Learned estimates of DFT results for real and hypothetical materials (not calculations):

compound, space group, case, method, remark, result
Br₃NpO, #136, -, ML-r2SCAN+rVV10, -, m_e* 8.8 mₑ
N dissolved in W at 450 K, -, -, ML-DFT-r2SCAN, -, GB segregation free energy -2.88 eV
YSF (yttrium fluorosulfide), #166, (011̄2)-oriented surface, ML-DFT-r2SCAN, -, γ_surf 0.63 J/m²
interface between Sn(100) and andalusite-structured Al₂SiO₅(001), -, -, ML-r2SCAN+rVV10 with HSE06 band edges, -, Φ_Bn 3.49 eV
I4₁/amd Sn(110) on F4̄3m InAs(110), -, -, ML-r2SCAN+rVV10, this method failed a lab check, work of interfacial separation 0.91 J/m²
"melt-quenched amorphous Te-As-Sb-Sr (21 at.% As, 20 at.% Sb and 15 at.% Sr, balance Te)", -, -, ML-r2SCAN+rVV10, a learned potential made the glass, mass density (ρ) 5.43 g/cm^3
Ca₃NaSi₈, #166, -, ML-DFT-r2SCAN, -, G 39.4 GPa
amorphous Ge36As18Se46, -, -, an ML model of a learned potential, -, mass density (ρ) 4.51 g/cm^3
Al₄Li₂Ni, #63, -, ML-DFT-r2SCAN, -, unscreened plasma frequency 5.16 eV
Bi₂SnTe₄, #160, -, ML-r2SCAN+rVV10, -, G 18.6 GPa
F₃InMn, #2, "(001)-oriented surface, from the bulk band edges", ML-DFT-HSE06, -, ionization energy 4.67 eV
Nb(100)/1L-Bi₂Te₃ contact, -, -, ML-r2SCAN+rVV10, -, rigid work of separation 4.19 J/m²